Surrogate-model predictions (not calculations).

tetragonal BaCoSi (P4/nmm, tetragonal), (103) facet | ML-r2SCAN+rVV10 | work function 2.87 eV